ML estimates for materials that may not exist (not first-principles results).

ordered Hf₀.₇₅Zr₀.₂₅C (Pm3̄m) was studied in ML-DFT (r2SCAN), where its R at λ = 450 nm equals 38.9 %.
Pd₇IrSb₈ (P3̄m1) was studied in ML-DFT (r2SCAN), where its R at λ = 450 nm equals 54.7 %.